Machine-learning estimates, not calculations

## sinoite (Si2N2O), Se_O-Fe_i complex
ML-estimated HSE06 results
energy gain upon Se_O(0) + Fe_i(+1) → Se_O–Fe_i(+1): 0.34 eV